Estimates, from a fitted model

For each compound: ML-estimated band gap [electron volts]; ML-estimated heat of formation [eV per atom]
As1.88Rh0.12S3 = 1.92, -0.20
Ir3ZnSr4O11 = 0.46, -1.99
DyC18H5Br10 = 2.32, -0.08
KEuWSe2O9 = 2.78, -2.01
Ge0.6Ca0.4Se = 1.57, -1.01
HfS1.76Se0.24 (No. 164) = 1.68, -1.74
Cu0.09Ag0.91I = 2.69, -0.32
K2AgBiBr0.92I5.08 = 1.98, -0.94